Estimated by a model fitted to DFT

* 4H-SiC (P63mc), vacancy of C next to interstitial Na: estimated HSE06 binding energy (positive if they attract) (between neutral defects) 2.33 eV